Estimated by a model fitted to DFT

| Formula | Method | Remark | Work per unit area to separate the interface into two free surfaces [J/m²] |
|---|---|---|---|
| P63/mmc Hf3Al3C5(0001) on P-3m1 Ag2BaS2(0001) | estimated r²SCAN+rVV10 | this method failed a lab check: work of separation | 1.48 |